A fitted model's guesses

crystal	method	remark	φBn [eV]
tetragonal TiSb₂(112) contact on rhombohedral NaScO₂(0001)	ML-r2SCAN+rVV10 with HSE06 band edges	this method failed a lab check	4.64
fcc Co(110) contact on hexagonal BaAgP(101̄0)	ML-r2SCAN+rVV10 with HSE06 band edges	this method failed a lab check	0.65
face-centered cubic Ag(111) contact on cubic AlAs(110)	ML-r2SCAN+rVV10 with HSE06 band edges	this method failed a lab check	0.95
α-Al(100) contact on monoclinic Cu₂GeSe₃(010)	ML-r2SCAN+rVV10 with HSE06 band edges	this method failed a lab check	-0.08
cubic Co₂MnSi(111) contact on cubic C(111), coincidence cell 2	ML-r2SCAN+rVV10 with HSE06 band edges	this method failed a lab check	4.15
Pbcn V2C(010) on Fm-3m ZrO2(111)	ML-r2SCAN+rVV10 with HSE06 band edges	this method failed a lab check	1.07
hcp Er(101̄1) contact on 4H-CdBr₂(0001) [4H polytype]	ML-r2SCAN+rVV10 with HSE06 band edges	this method failed a lab check; 4f levels left out	0.34
I-4 Ti3Ge(101) on Fd-3m Si(100)	ML-r2SCAN+rVV10 with HSE06 band edges	this method failed a lab check	0.46
cubic TiN(100) contact on cubic BP(111)B, coincidence cell 2	ML-r2SCAN+rVV10 with HSE06 band edges	this method failed a lab check	1.26
fcc Pd(111) contact on cubic BaTe(100)	ML-r2SCAN+rVV10 with HSE06 band edges	this method failed a lab check	0.66
tetragonal HfH₂(101) contact on cubic CrN(100)	ML-r2SCAN+rVV10 with HSE06 band edges	this method failed a lab check	0.41
cubic TiRu(110) contact on tetragonal ZnGeAs₂(110)	ML-r2SCAN+rVV10 with HSE06 band edges	this method failed a lab check	0.35
I4/mmm ZrAl3(101) on P63mc GaN(10-10)	ML-r2SCAN+rVV10 with HSE06 band edges	this method failed a lab check	0.92
hexagonal Tm(0001) contact on rhombohedral ZnPdF₆(011̄2)	ML-r2SCAN+rVV10 with HSE06 band edges	this method failed a lab check; 4f levels left out	0.78
hexagonal ZrNi₃(0001) contact on hexagonal GaS(0001)	ML-r2SCAN+rVV10 with HSE06 band edges	this method failed a lab check	0.66
Pm-3m TbHg(110) on I4/mmm Ba2HfS4(001)	ML-r2SCAN+rVV10 with HSE06 band edges	this method failed a lab check; 4f levels left out	-0.89
Fm-3m ThGe(100) on Cc Cu2SiS3(010)	ML-r2SCAN+rVV10 with HSE06 band edges	this method failed a lab check	1.37
orthorhombic CrB(010) contact on rhombohedral RbSmSe₂(0001)	ML-r2SCAN+rVV10 with HSE06 band edges	this method failed a lab check; 4f levels left out	2.45
C40 TaGe₂(0001) contact on cubic IrP₃(100)	ML-r2SCAN+rVV10 with HSE06 band edges	this method failed a lab check	1.09
tetragonal Ta₂B(001) contact on rhombohedral Al₂O₃(0001)	ML-r2SCAN+rVV10 with HSE06 band edges	this method failed a lab check	3.72
cubic YPt₃(100) contact on monoclinic ZnAs₂(100)	ML-r2SCAN+rVV10 with HSE06 band edges	this method failed a lab check	0.51
hexagonal Hf₂S(0001) contact on orthorhombic Sb₂S₃(100)	ML-r2SCAN+rVV10 with HSE06 band edges	this method failed a lab check	0.81
bcc Mo(110) contact on α-ZnAl₂S₄(110)	ML-r2SCAN+rVV10 with HSE06 band edges	this method failed a lab check	0.92
monoclinic CoGe(001) contact on tetragonal Sr₂TiO₄(001)	ML-r2SCAN+rVV10 with HSE06 band edges	this method failed a lab check	0.38
cubic Laves phase NdPt₂(110) contact on cubic KMgF₃(100)	ML-r2SCAN+rVV10 with HSE06 band edges	this method failed a lab check; 4f levels left out	2.94
trigonal SiTe₂(011̄1) contact on tetragonal TlAlF₄(001)	ML-r2SCAN+rVV10 with HSE06 band edges	this method failed a lab check	3.15
α-Ta(100) contact on trigonal CaCd₂As₂(0001)	ML-r2SCAN+rVV10 with HSE06 band edges	this method failed a lab check	0.24
P63/m Nb3S4(10-10) on I-42m Cu2ZnSiTe4(001)	ML-r2SCAN+rVV10 with HSE06 band edges	this method failed a lab check	0.36
Fm-3m Ni(110) on F-43m BP(110), fit 2	ML-r2SCAN+rVV10 with HSE06 band edges	this method failed a lab check	1.30
P-3m1 PdTe2(0001) on I-42m Cu2HgSiTe4(001)	ML-r2SCAN+rVV10 with HSE06 band edges	this method failed a lab check	0.40
Fm-3m DyH2(111) on I-42d CuInSe2(101)	ML-r2SCAN+rVV10 with HSE06 band edges	this method failed a lab check; 4f levels left out	-0.15
body-centered tetragonal In(101) contact on trigonal Li₂CeN₂(0001)	ML-r2SCAN+rVV10 with HSE06 band edges	this method failed a lab check	1.08